Neural-network predictions for possibly hypothetical materials (not simulated directly).

When the In<sub>0.8125</sub>Ga<sub>0.1875</sub>As<sub>0.4375</sub>P<sub>0.5625</sub>/In<sub>0.8125</sub>Al<sub>0.1875</sub>As heterojunction grown on InP(001) is calculated with ML-HSE06 + spin-orbit coupling (remark: this method failed a lab check), the valence band lineup (first layer measured from the second layer) is -0.20 eV.
We ran ML-r2SCAN+rVV10 on Mg<sub>2</sub>As<sub>3</sub>I (No. 15) and found that its shear modulus μ is 22.7 GPa.
When Zr<sub>2</sub>Sc<sub>7</sub>C<sub>2</sub>N<sub>4</sub> (No. 10) is calculated with ML-DFT (PBEsol), the electrical resistivity at 300 K is 25.9 μΩ-cm.
When CsHgCl<sub>3</sub> (210) (No. 221) (from the bulk band edges) is calculated with ML-HSE06 hybrid DFT, the E<sub>vac</sub> − E<sub>VBM</sub> is 6.73 eV.